Estimates, from a fitted model

ML-estimated band gap E_g [eV]
Ag2Ge(LiO2)2 is 2.85
CsSi0.2Ge0.8Se3 is 1.99
RbSiBiSe4 is 1.58
GdNiSb is 0.24
Cu4AgTa3O12 is 2.18
Bi5I0.8Br0.2O7 is 2.75
Al0.94In0.06As is 2.24
Zr2CN4 is 3.11